Values estimated by a neural network for known or invented materials (not calculations)

When P3121 Te(10-10) on P213 ZrOS(100) is calculated with ML-r2SCAN+rVV10 with HSE06 band edges, the valence band lineup (Te measured from ZrOS) is 1.56 eV. When polar orthorhombic ZrO2(110)/6H SiC(0001)B is calculated with ML-r2SCAN+rVV10 with HSE06 band edges, the valence band lineup (ZrO2 measured from SiC) is -2.66 eV. When SnO(001)/Ca3WO6(001) is calculated with ML-r2SCAN+rVV10 with HSE06 band edges, the valence band lineup (SnO measured from Ca3WO6) is 3.04 eV. We ran ML-r2SCAN+rVV10 with HSE06 band edges on SrF2(111)/NiSi3P4(100) and found that its valence band lineup (SrF2 measured from NiSi3P4) is -4.96 eV. We ran ML-r2SCAN+rVV10 with HSE06 band edges on Rh2O3(100)/SnO(001) and found that its valence band lineup (Rh2O3 measured from SnO) is -0.69 eV. When GdGaO3(100)/Ta3N5(110) is calculated with ML-r2SCAN+rVV10 with HSE06 band edges (remark: 4f levels left out), the valence band lineup (GdGaO3 measured from Ta3N5) is -2.23 eV. We ran ML-r2SCAN+rVV10 with HSE06 band edges on ZnWO4(010)/IrF3(10-14) and found that its valence band lineup (ZnWO4 measured from IrF3) is -2.01 eV. We ran ML-r2SCAN+rVV10 with HSE06 band edges on P-4m2 CdZnTe2(001) [zincblende (100)] on F-43m CdS(100), fit 2 and found that its valence band lineup (CdZnTe2 measured from CdS) is 1.16 eV. We ran ML-r2SCAN+rVV10 with HSE06 band edges on Fm-3m NaH(100) on I41/amd HfSiO4(100) and found that its valence band lineup (NaH measured from HfSiO4) is 2.23 eV. When Hg3S2Cl2(100)/ferroelectric orthorhombic HfO2(100) is calculated with ML-r2SCAN+rVV10 with HSE06 band edges, the valence band lineup (Hg3S2Cl2 measured from HfO2) is 1.08 eV. We ran ML-r2SCAN+rVV10 with HSE06 band edges on CaSO4(100)/cubic GeTe(100), lattice match 3 and found that its valence band lineup (CaSO4 measured from GeTe) is -4.56 eV. We ran ML-r2SCAN+rVV10 with HSE06 band edges on Pmc21 AlGaN2(100) [wurtzite (11-20)] on F-43m AlAs(110) and found that its valence band lineup (AlGaN2 measured from AlAs) is -1.52 eV. When InGaO3(10-12)/Ca2ZnN2(001) is calculated with ML-r2SCAN+rVV10 with HSE06 band edges, the valence band lineup (InGaO3 measured from Ca2ZnN2) is -3.41 eV. We ran ML-r2SCAN+rVV10 with HSE06 band edges on BeAl2O4(101)/SrTiO3(110) and found that its valence band lineup (BeAl2O4 measured from SrTiO3) is -0.54 eV. We ran ML-r2SCAN+rVV10 with HSE06 band edges on KCuO2(010)/hexagonal CdS(10-10) and found that its valence band lineup (KCuO2 measured from CdS) is 0.20 eV. We ran ML-r2SCAN+rVV10 with HSE06 band edges on SiC2N4(111)/XeF4(100) and found that its valence band lineup (SiC2N4 measured from XeF4) is 1.56 eV.